These notes report only estimates from a machine-learned model of what the named methods would give, not calculations or measurements. Some random noise has been added.

This section concerns a nearest-neighbor Sᵢ–Bi_Ge pair in diamond-cubic germanium, whose binding energy (positive if they attract) (between neutral defects) in estimated HSE is 0.58 eV.
System: Cu(001)/molybdenum disilicide-structured MoSi2(001) with 7.8 atoms of chlorine per square nanometre between film and substrate (remark: this method has passed no lab check, and failed one on pairs that react); functional: estimated r²SCAN+rVV10; relaxed separation work (lower of the values for leaving the impurity on the film or on the substrate): 0.7 J m-2.
Estimated HSE E_b for neutral defects (positive means attraction) for the (B_Si–B_Ge) defect complex in zinc-blende Si0.5Ge0.5 (an ordered alloy): -0.47 eV.
In the estimated r²SCAN description of W on Si(110) with the germanium-on-Si substitution at the interface (remark: an idealized interface), the segregation energy (best interface site versus semiconductor bulk, negative values favour pile-up) is about 0.2 eV.
Using estimated r²SCAN, we find that the interface segregation energy (lowest-energy interface site minus semiconductor bulk site) for BaGe6 on Si(110) with fluorine at an interstitial site at the interface (remark: an idealized interface) is -2.6 eV.
For the Cl-Zn pair ($\mathrm{Cl_{i}}$–$\mathrm{Zn_{i}}$) in zirconium(IV) silicate (ZrSiO$_4$) (I4$_1$/amd), we find the estimated HSE binding energy (positive if they attract) (between neutral defects) to be about 4.6 eV.
In the estimated r²SCAN+rVV10 description of Be(0001) on rutile-structured MgF2(101) with zirconium at 10.8 atoms per nm² trapped beneath the film (remark: this method failed a lab check: a work of adhesion's change between two substrates), the work of separation (relaxed, with the impurity staying on whichever surface gives the lower energy) is 1.0 J m-2.
System: a layer of Rh(111) on a substrate of X1 oxyorthosilicate-structured La2SiO5(100) with an amount of hydrogen equivalent to 0.82 ML sandwiched between them (remark: this method failed a lab check: a work of adhesion's change between two substrates); functional: estimated r²SCAN+rVV10; relaxed work of adhesion: 1.1 J m-2.
Here the association energy for neutral defects (energy cost of separating the pair) for interstitial Pd next to interstitial Zr in α-Al2O3 (R-3c) is given by estimated HSE as about 3.0 eV.
The estimated HSE result for the pairing energy for neutral pair from neutral constituents (isolated defects minus complex) of the (B_i–As_S) defect complex in 2H-WS2 is 1.85 eV.
Our estimated HSE estimate of the interstitial trapping energy for an interstitial platinum atom bound to a complex of one vacancy and four Se on adjoining lattice sites in α-Ge (remark: all defects neutral) is 1.2 eV.
We consider an interface holding 6.1e14 atoms/cm² of oxygen between Tl(0001) and CrB-structured NbB(111) (remark: not checked against measurements), for which the estimated r²SCAN film-substrate work of separation (including relaxation, with the impurity remaining on the surface where it is more stable) is about 0.7 J m-2.
With the estimated HSE functional, the trapping energy (energy released when the neutral cluster binds one more neutral interstitial) for the complex formed when the Li_i defect joins a dopant-vacancy complex of composition Si4V in Ge (germanium) works out to about 1.1 eV.
